Au<sub>3</sub>InO<sub>6</sub> [C2/m], neutral In vacancy defect, in the indium-rich limit
functional: ML-r²SCAN
formation energy E<sub>f</sub>: 7.95 eV

tetragonal Na<sub>2</sub>HgO<sub>2</sub>(001)/monoclinic YTaO<sub>4</sub>(11-1) interface
functional: ML-r2SCAN+rVV10
remark: this method failed a lab check
ideal work of separation: 0.72 J/m2